Wherever a method is named below, the value is a machine-learned estimate of what it would give, not a calculation or measurement. Some random noise has been added.

For reference, the estimated r²SCAN segregation energy (final minus initial energy as the dopant leaves the semiconductor interior for the best interface site) for the Ag_i defect at the interface of Mo2C (ζ-Fe2N type) on Si(110) (remark: an idealized interface) is -1.79 eV.
What does estimated HSE give for the complex binding energy (positive = bound) for neutral pair from neutral constituents of C(Ge)-Cr(i) in zincblende SiGe (an ordered alloy)? about -0.2 eV.
Note on an overlayer of Sr(001) on Zr-ended ZrB2(0001) with B at 0.83 monolayer coverage at the buried interface (remark: this method has passed no lab check, and failed one on pairs that react): relaxed work of adhesion with estimated r²SCAN+rVV10 is about 2.3 J m-2.
According to estimated r²SCAN, the relaxed separation energy per unit area for Pt3Sn(111) on O-ended PdCoO2(0001) with C at a dose of 3.4e14 cm^-2 where the two meet (remark: not checked against measurements) equals 1.75 J m-2.
